Machine-learning estimates, not calculations

## hexagonal GaN, Be_Ga-Fe_i complex
ML-predicted HSE06 results
binding energy (positive if they attract) (Be_Ga(0) + Fe_i(+2) → Be_Ga–Fe_i(+2)): 2.07 eV

## monoclinic ZrO2, Be_Zr-Ta_Zr pair
ML-estimated HSE06 results
binding energy (positive if they attract) (Fermi level at mid-gap): 0.6 eV

## wurtzite AlN, complex of W at an Al site and an Y_Al substitution
estimated HSE06 results
complex binding energy for total charge +2: 0.14 eV

## BN (space group F-43m), nearest-neighbor pair of a manganese interstitial and an extra, interstitial cobalt atom
ML-estimated HSE06 results
complex binding energy, Co_i(0) + Mn_i(0) → Co_i–Mn_i(0): 1.65 eV

## c-In2O3, interstitial chromium beside cadmium replacing an indium atom
ML-predicted HSE06 results
fixed-charge binding energy for Cd_In(-1) + Cr_i(+3) → Cd_In–Cr_i(+2): 1.76 eV

## diamond, 1NN complex of N substituting for C with substitutional Bi on the C site
ML-estimated HSE06 results
reaction energy gain for Bi_C(-1) + N_C(-1) → Bi_C–N_C(-2): 2.22 eV

## fluorite CaF2, complex of substitutional C on the Ca sublattice and a Mn atom occupying a Ca site
estimated HSE06 results
binding energy (positive if they attract) (C_Ca(+2) + Mn_Ca(+1) → C_Ca–Mn_Ca(+3)): 0.23 eV

## β-Si3N4, P-on-Si substitution as a nearest neighbour of Mn at a site normally held by Si
ML-predicted HSE06 results
remark: shallow levels aren't counted
energy of the +1/0 transition above the valence band top: 1.4 eV

## germanium, single S atom replacing Ge and substitutional P on the Ge site side by side
estimated HSE06 results
binding energy of the neutral pair: 0.92 eV

## 3C-SiC, As_Si-Sb_C complex
estimated HSE06 results
remark: shallow levels aren't counted
transition level above valence band (+1/0): 2.17 eV

## α-quartz GeO2 (space group P3121), nearest-neighbor pair of interstitial copper and substitutional yttrium on the germanium sublattice
ML-HSE06 results
binding energy (positive if they attract) (Y_Ge(0) + Cu_i(+2) → Y_Ge–Cu_i(+2)): 1.06 eV

## monoclinic HfO2 (space group P21/c), B_Hf-C_i pair
surrogate HSE06 results
energy gain upon B_Hf(-2) + C_i(-2) → B_Hf–C_i(-4): 1.09 eV

## bulk 2H-MoS2, complex of a Nb_Mo substitution and a Co atom at an interstitial site
estimated HSE06 results
binding energy (positive if they attract) (Nb_Mo(-1) + Co_i(+1) → Nb_Mo–Co_i(0)): 0.5 eV

## tetragonal SrTiO3, I atom occupying an O site beside F replacing an O atom
surrogate HSE06 results
binding energy associated with F_O(+1) + I_O(+1) → F_O–I_O(+2): 0.04 eV

## diamond cubic Si, defect pair of copper in an interstitial position and vanadium in an interstitial position
ML-HSE06 results
binding energy (positive if they attract) (Cu_i(+1) + vanadium_i(0) → Cu_i–vanadium_i(+1)): 0.59 eV

## α-quartz SiO2, C_Si-Na_Si complex
ML-predicted HSE06 results
remark: shallow levels aren't counted
ε(-1/-2) referenced to the valence band edge: 3.43 eV

## GaAs (space group F-43m), Co interstitial in charge state +3, zinc-blende
ML-estimated r2SCAN results
diffusion barrier: 1.14 eV

## Hf0.5Zr0.5O2 in hafnia's polar orthorhombic form, with Hf and Zr in alternate (001) planes, La at a site normally held by Zr as a nearest neighbour of the Si-on-O substitution
surrogate HSE06 results
neutral-state association energy: 2.93 eV

## TiN (space group Fm-3m), vacancy-assisted Cu on N sites (with V_N), rock-salt
ML-predicted r2SCAN results
migration energy: 3.45 eV

## wurtzite zinc(II) oxide, Cu-on-Zn substitution adjacent to interstitial vanadium
estimated DFT-HSE06 results
remark: shallow levels aren't counted
transition level ε(+/2+) measured from the VBM: 1.72 eV

## tetragonal rutile SnO2, Cd on Sn's site next to Mg on Sn's site
estimated HSE06 results
remark: shallow levels aren't counted
transition level above valence band (0/-1): 1.01 eV

## rhombohedral LaAlO3, Nb on Al's site next to Ti on Al's site
ML-predicted HSE06 results
remark: shallow levels aren't counted
transition level for +1/0 relative to the VBM: 4.39 eV

## zinc-blende AlAs, N_As-Te_As complex
ML-predicted HSE06 results
binding energy evaluated at mid-gap: 0.13 eV

## CdTe, Ta_Cd–V_Cd complex in charge state +1, zinc-blende
ML-r2SCAN results
migration barrier: 1.55 eV